Estimated by a model fitted to DFT

[surrogate HSE06] zincite (ZnO), 1NN complex of Ag at a site normally held by Zn with the Te_O substitutional defect: fixed-charge binding energy (q = 0) = 0.77 eV
[estimated HSE06] bixbyite Sc2O3, Cl_O substitutional defect and O at an interstitial site side by side: binding energy (positive if they attract) (between neutral defects) = 3.18 eV
[ML-predicted HSE06] monoclinic ZrO2, interstitial Cr paired with a single H interstitial at nearest-neighbour distance: pair binding energy at total charge +3 = -0.14 eV
[surrogate r2SCAN] fluorite-type NiSi2, O_Ni bound to a nearest-neighbour Ni vacancy: energy barrier for diffusion (excluding formation) = 3.02 eV
[ML-HSE06] bixbyite In2O3 (Ia-3), Fe at an interstitial site as a nearest neighbour of the C interstitial: binding energy associated with C_i(+1) + Fe_i(+1) → C_i–Fe_i(+2) = 0.6 eV
[surrogate r2SCAN] WS2 (P63/mmc), mobile interstitial Cr with charge +3, bulk 2H: kinetic barrier to long-range diffusion = 1.25 eV
[ML-estimated HSE06] MgO (Fm-3m), Ag on Mg's site next to Be on Mg's site (remark: shallow levels aren't counted): transition level above valence band (+2/+1) = 0.04 eV
[estimated HSE06] diamond-cubic Ge (Fd-3m), bismuth substituting for germanium next to zinc substituting for germanium: binding energy at E_F = the valence band's top = 0.8 eV
[ML-predicted HSE06] 3C-SiC (F-43m), one Ga atom in place of a host C atom immediately neighbouring a single Na atom replacing Si: energy lowering upon pairing, Ga_C(0) + Na_Si(0) → Ga_C–Na_Si(0) = 2.72 eV
[ML-estimated HSE06] InGaZnO4 (P2/m), extra, interstitial K atom beside interstitial H, an ordered alloy: binding energy (positive if they attract) (Fermi level at the valence band's top) = -0.15 eV
[ML-predicted HSE06] BN (F-43m), Hf_B-I_N complex (remark: shallow levels aren't counted): (0/-1) level measured from the valence band maximum = 5.42 eV
[ML-r2SCAN] In0.5Ga0.5As, with In and Ga in alternate (001) planes (the real alloy is mostly random), Ru atom at an interstitial site in charge state 0: migration barrier = 0.6 eV